ML estimates for possibly hypothetical materials:

We ran ML-r2SCAN on a learned potential's paths on H vacancy (V_H) diffusion in LaNiSnH [Pnma, orthorhombic] (path: the easiest) and found that its migration energy ΔEm is 0.95 eV. When Yᵢ diffusion in YMn₂Ga₂C [P4/mmm, tetragonal] (path: the easiest) is calculated with ML-r2SCAN on a learned potential's paths, the migration energy ΔEm is 1.15 eV. When La vacancy (V_La) diffusion in LaNiO₃ [P6₃/mmc, hexagonal] (ion charge: 2, path: the easiest) is calculated with ML-r2SCAN+U on a learned potential's paths, the migration energy ΔEm is 3.42 eV. We ran ML-r2SCAN+U on a learned potential's paths on Na migration by the vacancy mechanism in NaCoPaO4 [Imma] (charge: 1, path: the easiest) and found that its migration energy ΔEm is 0.57 eV. We ran ML-HSE06 on a learned potential's paths on Bi vacancy (V_Bi) diffusion in YBiW₂O₉ [C2/c, monoclinic] (ion charge: 3, path: the easiest) and found that its migration energy ΔEm is 2.22 eV. We ran ML-r2SCAN on a learned potential's paths on Sr vacancy (V_Sr) diffusion in SrCu₂GeO₅ [P1, triclinic] (ion charge: 3, path: the easiest) and found that its migration energy ΔEm is 2.18 eV. We ran ML-HSE06 on a learned potential's paths on N vacancy (V_N) diffusion in InGaN₂ [Pna2₁, orthorhombic] (ion charge: -3, path: the easiest) and found that its migration energy ΔEm is 1.80 eV. We ran ML-r2SCAN on a learned potential's paths on S vacancy (V_S) diffusion in Cu₄SiS₅ [I4̄, tetragonal] (path: the easiest) and found that its migration energy ΔEm is 1.02 eV. When N vacancy (V_N) diffusion in Mg₃Hf₅N₈ [R3̄m, rhombohedral] (path: the easiest) is calculated with ML-r2SCAN on a learned potential's paths, the migration energy ΔEm is 3.37 eV. We ran ML-r2SCAN on a learned potential's paths on Iᵢ diffusion in Ga₃Si₂O₈I [C2/c, monoclinic] (ion charge: -1, path: the easiest) and found that its migration energy ΔEm is 0.77 eV. We ran ML-r2SCAN+rVV10 on a learned potential's paths on Zr vacancy (V_Zr) diffusion in ZrCoBi [F4̄3m, cubic] (ion charge: 2, path: the easiest) and found that its migration energy ΔEm is 2.61 eV. We ran ML-r2SCAN on a learned potential's paths on Ta migration by the interstitial mechanism in Ta2Mo [Cmcm] (path: the easiest) and found that its migration energy ΔEm is 0.29 eV. When Ba vacancy (V_Ba) diffusion in Ba₃Ca₃As₂P₄ [P6̄2m, hexagonal] (ion charge: 2, path: the easiest) is calculated with ML-HSE06 on a learned potential's paths, the migration energy ΔEm is 1.02 eV. We ran ML-r2SCAN on a learned potential's paths on Csᵢ diffusion in Cs₃TaP₈ [I4/mcm, tetragonal] (ion charge: 1, path: the easiest) and found that its migration energy ΔEm is 0.31 eV. We ran ML-r2SCAN on a learned potential's paths on Srᵢ diffusion in SrCuSb₂ [Pnma, orthorhombic] (path: the easiest) and found that its migration energy ΔEm is 0.43 eV. We ran ML-HSE06 on a learned potential's paths on As vacancy (V_As) diffusion in MgHfAs₂ [Pnnm, orthorhombic] (path: the easiest) and found that its migration energy ΔEm is 1.64 eV. When Mg vacancy (V_Mg) diffusion in MgCrO₄ [P2₁/c, monoclinic] (ion charge: 2, path: the easiest) is calculated with ML-r2SCAN on a learned potential's paths, the migration energy ΔEm is 1.42 eV. When O vacancy (V_O) diffusion in Ca₄TaNb₇O₂₄ [P3̄, trigonal] (ion charge: -2, path: the easiest) is calculated with ML-r2SCAN+U on a learned potential's paths, the migration energy ΔEm is 0.84 eV. When Ir migration by the vacancy mechanism in IrP3O9 [Cc] (charge: 2, path: the easiest) is calculated with ML-HSE06 on a learned potential's paths, the migration energy ΔEm is 2.40 eV. When Sbᵢ diffusion in AgSbS₂ [P2₁/c, monoclinic] (ion charge: 2, path: the easiest) is calculated with ML-r2SCAN+rVV10 on a learned potential's paths, the migration energy ΔEm is 0.46 eV. We ran ML-HSE06 on a learned potential's paths on Eu vacancy (V_Eu) diffusion in Eu₄OI₆ [P6₃mc, hexagonal] (ion charge: 2, path: the easiest) and found that its migration energy ΔEm is 1.76 eV. When Rb migration by the interstitial mechanism in Rb2Na9Ta3TiS15 [Cc] (charge: 1, path: the easiest) is calculated with ML-r2SCAN on a learned potential's paths, the migration energy ΔEm is 0.32 eV. When Ag migration by the vacancy mechanism in Na2Ag2GeS4 [Fddd] (charge: 1, path: the easiest) is calculated with ML-r2SCAN on a learned potential's paths, the migration energy ΔEm is 0.58 eV. When Ba vacancy (V_Ba) diffusion in Ba₂SnO₄ [Cmce, orthorhombic] (ion charge: 2, path: the easiest) is calculated with ML-r2SCAN on a learned potential's paths, the migration energy ΔEm is 1.44 eV.